Machine-learning estimates, not calculations

At the ML-predicted HSE level, substitutional Sc on the Sn site adjacent to substitutional Ta on the Sn site in α-SnO (#129) (remark: shallow levels aren't counted) shows a (0/2+) CTL below the CBM of 0.56 eV.